Values estimated by a neural network for possibly hypothetical materials (not simulated directly)

At the ML-r²SCAN+rVV10 level, glassy Y–Pb–S (20 at.% Y, 13 at.% Pb and 67 at.% S) (remark: a learned potential made the glass) shows a formation energy E_f of -1.1 eV/atom. At the ML-r²SCAN+rVV10 level, a film of SrHg (110) on Ta (110), fit 4 (remark: this method failed a lab check) shows a work of interfacial separation of 2.2 J/m2.